Estimates for ideal, clean interfaces

Q: What does ML-r²SCAN+rVV10 give for P-421c Pd4Se(001) on F-43m GaP(110) (remark: this method failed a lab check: work of separation)?
A: The work of separation (WoS) is 2.56 J/m2.

Q: What does ML-r²SCAN+rVV10 give for the cubic BP(110)/monoclinic ZrS3(001) interface?
A: The work of separation (WoS) is 0.45 J/m2.

Q: What does ML-r²SCAN+rVV10 give for the cubic K2Se(110)/cubic ZnS(110) interface?
A: The work of separation (WoS) is 0.67 J/m2.

Task: estimate the ML-r²SCAN+rVV10 result for the tetragonal Mo5Si3(101)/rhombohedral AlF3(0001) interface (remark: this method failed a lab check: work of separation).
Answer: work of separation (WoS) 0.68 J/m2